ML estimates for possibly hypothetical materials (not first-principles results).

We ran ML-hybrid DFT (HSE06) on triclinic MnLa2N3 (P-1, #2) and found that its predicted band gap is 1.05 eV.
When KLiTlBi (R3m) is calculated with ML-hybrid DFT (HSE06), the predicted band gap is 0.47 eV.
When monoclinic InZn2La3Ba6Se14 (P21/m, #11) is calculated with ML-hybrid DFT (HSE06), the predicted band gap is 2.05 eV.
We ran ML-hybrid DFT (HSE06) on rhombohedral Os2AlNb2Mn2O14 (R3m, #160) and found that its predicted band gap is 0.95 eV.
When trigonal HfCa5Sb4O17 (P3, #143) is calculated with ML-hybrid DFT (HSE06), the predicted band gap is 4.70 eV.
We ran ML-hybrid DFT (HSE06) on rhombohedral Pt3CaO7 (R-3, #148) and found that its predicted band gap is 3.33 eV.
We ran ML-hybrid DFT (HSE06) on monoclinic Ag3YGeSe4S (Cm, #8) and found that its predicted band gap is 1.10 eV.
When triclinic Pa2Cu2S6ClF (P-1, #2) is calculated with ML-HSE06+D3, the predicted band gap is 1.57 eV.
When triclinic Mn2(CO3)3 (manganese(III) carbonate) (P1, #1) is calculated with ML-hybrid DFT (HSE06), the predicted band gap is 2.37 eV.
When Cd3Ta2Mg8 (P21/c) is calculated with ML-hybrid DFT (HSE06), the predicted band gap is 0.00 eV.
We ran ML-hybrid DFT (HSE06) on Sc2MgSnN (P4/mmm) and found that its predicted band gap is 0.00 eV.
We ran ML-hybrid DFT (HSE06) on tetragonal V2MgRb2Cs4PoO8 (I-4, #82) and found that its predicted band gap is 2.79 eV.
When ZnCd2As2 (P-3m1) is calculated with ML-HSE06 with spin-orbit coupling, the predicted band gap is 0.04 eV.
We ran ML-GW (G0W0 from r²SCAN) on cubic Ge2TeS3 (Im-3m, #229) and found that its predicted band gap is 1.68 eV.
When rhombohedral Cr3CaK4F12 (R-3, #148) is calculated with ML-hybrid DFT (HSE06), the predicted band gap is 3.71 eV.
We ran ML-hybrid DFT (HSE06) on orthorhombic LiP2 (Pna21, #33) and found that its predicted band gap is 2.06 eV.